Estimated by a model fitted to DFT

When P63/mmc Be(10-11) on P6/mmm YbSi2(11-20) is calculated with ML-predicted r2SCAN+rVV10, the work of separation is 1.94 J/m^2.
When the RuAl(110)–Ti-ended Ti$_{2}$SC(0001) (211 MAX structure) interface is calculated with ML-predicted r2SCAN+rVV10 (remark: this method has passed no lab check, and failed one on pairs that react), the work of separation is 4.8 J/m^2.
When InP(110) deposited on RbNdSe$_{2}$(0001) is calculated with ML-predicted r2SCAN+rVV10, the work of separation is 0.23 J/m^2.
When PdCoO$_{2}$(01$\bar{1}$5) deposited on ErMg(110) is calculated with ML-predicted r2SCAN+rVV10, the work of separation is 4.35 J/m^2.
We ran ML-predicted r2SCAN+rVV10 on P4/mmm FePd(001) on Pnma CaZrO3(100) (remark: this method failed a lab check: work of separation) and found that its work of separation is 1.99 J/m^2.
We ran ML-predicted r2SCAN+rVV10 on AlNbO$_{4}$(001) deposited on SnSe(100) (Pnma) and found that its work of separation is 0.32 J/m^2.
We ran ML-predicted r2SCAN+rVV10 on NbAs(103) deposited on RbNdSe$_{2}$(0001) (remark: this method failed a lab check: work of separation) and found that its work of separation is 0.36 J/m^2.
We ran ML-predicted r2SCAN+rVV10 on LaZn(111) deposited on TiAl$_{3}$(101) and found that its work of separation is 2.78 J/m^2.